ML-DFT (r2SCAN) gives an AgBa<sub>2</sub>C<sub>2</sub>W(21-31) slab (R3m) a DFT-r2SCAN adsorption energy of atomic oxygen of -2.04 eV.
an ML model of the study of adsorption in HSE06 (starting from r2SCAN+rVV10's structures) predicts that an IrRh<sub>5</sub>Zn<sub>3</sub>(010) slab (Imm2) has an energy of adsorption of CO from the Heyd–Scuseria–Ernzerhof (HSE06) functional of -2.08 eV.
ML-DFT (r2SCAN) predicts that a Re<sub>11</sub>Ti<sub>5</sub>(211) slab (Pm-3m) has a ΔE_CO* (r2SCAN) of -2.89 eV.
an ML model of the study of adsorption in HSE06 (starting from r2SCAN's structures) predicts that an Al<sub>2</sub>GeP<sub>4</sub>Si(100) slab (I-4) has a HSE06 adsorption energy of O of -1.47 eV.
an ML model of the study of adsorption in HSE06+D4 (starting from r2SCAN's structures) gives a BMgO<sub>3</sub>Rb(001) slab (C2/m) an E<sub>ads</sub> of H<sub>2</sub>O (HSE06+D4) of -0.69 eV.
ML-DFT (r2SCAN) predicts that an AuCo<sub>2</sub>Ti(110) slab (Fm-3m) has a DFT-r2SCAN adsorption energy of atomic oxygen of -1.85 eV.
ML-RPBE gives a MnZn<sub>3</sub>(0001) slab (P6<sub>3</sub>/mmc) a N adsorption energy (RPBE) of 0.51 eV.
ML-DFT (r2SCAN) predicts that the (010) surface plane of HgGeO3 (#62) has a ΔE_OOH* (r2SCAN) of 4.40 eV.
an ML model of the study of adsorption in HSE06 (starting from r2SCAN's structures) gives a N<sub>14</sub>O<sub>8</sub>Si<sub>15</sub>(032) slab (Pc) a HSE06 adsorption energy of H of -0.91 eV.
an ML model of the study of adsorption in HSE06+D4 (starting from r2SCAN's structures) gives the (0001) surface of Nb4MnC3 (P63/mmc) an O adsorption energy (HSE06+D4) of -2.33 eV.
ML-DFT (r2SCAN) gives a Hf<sub>2</sub>N<sub>3</sub>Ti(0001) slab (P-3m1) a DFT-r2SCAN adsorption energy of atomic fluorine of -3.03 eV.
ML-RPBE gives the (11-20) surface of V8TeS6 (P31m) an O adsorption energy (RPBE) of -1.47 eV.